Calculated results with some random noise added

approximate HSE06 gives Cl on O's site next to Y on Zr's site in monoclinic ZrO2 (P21/c) a binding energy of the complex (neutral pair from neutral constituents, positive = bound) of 5.18 eV.
approximate r²SCAN predicts that interstitial hydrogen (H_i) diffusion in Mo has a migration barrier in all three dimensions of 0.05 eV.